tetragonal CaY2Rh2 (P4/mbm)
functional: ML-DFT (r2SCAN)
ωp: 2.8 eV

AlN/In0.3125Al0.5625Ga0.125N grown on In0.125Ga0.875N(0001)
functional: ML-HSE06 + SOC
remark: this method failed a lab check
valence band discontinuity ΔEv (positive if higher in AlN): -0.4 eV

Hg0.125Cd0.875S0.25Se0.75/InAsSb (Sb fraction 0.25) grown on InAs(110)
functional: ML-HSE06 + SOC
remark: this method failed a lab check
conduction band discontinuity ΔEc (positive if higher in InAs0.75Sb0.25): -0.1 eV

Ba4LuPu2Cu7O15 (Cmcm)
functional: ML-DFT (r2SCAN)
remark: without LO-TO splitting
highest-frequency Γ mode without LO–TO splitting: 676 1/cm

tetragonal Ba10Hf5V8W2N30 (I4/m)
functional: ML-DFT (r2SCAN)
estimated band-gap energy: 0.0 eV

monoclinic CaSnGeO5 (C2/c)
functional: ML-DFT (r2SCAN)
high-frequency dielectric constant ε∞ (r2SCAN): 3.4

P21/m HfSe3(001) on P-4m2 AlGaP2(001) [zincblende (100)]
functional: ML-r²SCAN+rVV10
remark: this method failed a lab check
work per unit area to separate the interface into two free surfaces: 0.4 J m-2

amorphous Al55P36Sr9 oxide
functional: ML-r²SCAN+rVV10
remark: a learned potential made the glass
Young's modulus (Y): 79 GPa

tetragonal Si39C41 (I-4), carbon vacancy defect, in the growth limit that most favours this defect
functional: ML-r²SCAN with HSE06 band edges
remark: further charges may be stable
formation energy (EF = Eg/2): 2.9 eV

FeTeCl (2L)
functional: ML-r²SCAN+rVV10
remark: this method failed a lab check
energy per unit area required to separate the layers: 0.26 J m-2

perovskite GdGaO3 (001)/rhombohedral Cs2O (0001)
functional: ML-r²SCAN+rVV10
remark: this method failed a lab check
work per unit area to separate the interface into two free surfaces: 0.3 J m-2

hexagonal SrCdTl (P63/mmc)
functional: ML-DFT (r2SCAN)
ωp: 4.4 eV

orthorhombic SrSc2Te4 (Pnma), strontium vacancy defect
functional: ML-r²SCAN+rVV10 with HSE06 band edges
remark: further charges may be stable
trap level Et − Ev (-1/0): 0.0 eV

Fe3Ag deposited on amorphous Al2O3
functional: ML-DFT (r2SCAN)
remark: a learned potential made the glass
rigid work of separation: 0.8 J m-2

cubic Ni2SnO4(311) surface (Fd-3m)
functional: ML-RPBE
ΔE_O (RPBE): 1.5 eV

a-As–Te–Se (10 at.% As, 9 at.% Te and 81 at.% Se)
functional: ML-r²SCAN with HSE06's shift
remark: a learned potential made the glass; this method failed a lab check
estimated band gap energy by the Tauc method: 1.2 eV

orthorhombic PtGaInBi (Pmm2)
functional: ML-DFT (r2SCAN)
estimated band-gap energy: 0.0 eV

orthorhombic TlAg2PO4 (I222)
functional: ML-DFT (r2SCAN)
estimated band-gap energy: 1.7 eV

Ni2P/GaN (000-1) metal-semiconductor junction
functional: ML-r²SCAN with HSE06 band edges
remark: this method failed a lab check
ΦBn: 0.6 eV

monolayer MoSSe (S side down) on Ru(0001)
functional: ML-r²SCAN+rVV10
unrelaxed W_sep: 1.7 J m-2

tetragonal Mg3Cu9AgPd3 (P4/mmm)
functional: ML-DFT (r2SCAN)
bulk modulus B0: 128 GPa

tetragonal Be3Zn12GeO16 (I-4m2)
functional: ML-r²SCANh
formation energy per atom: -1.8 eV/atom

interface between In (101) and VN (001)
functional: ML-r²SCAN+rVV10
remark: this method failed a lab check
reversible work per unit area to separate the interface into two free surfaces: 1.0 J m-2

orthorhombic SrBi2Ta2O9 (Cmc21), tungsten-for-tantalum substitution, in the growth limit that most favours this defect
functional: ML-r²SCAN with HSE06 band edges
remark: further charges may be stable
formation energy (EF = Eg/2): -0.2 eV